Estimates from a network trained on simulations for possibly hypothetical materials (not simulated directly):

With ML-DFT-r2SCAN, we obtain for L12 CdPt3 a lowest plasmon of 22.9 eV.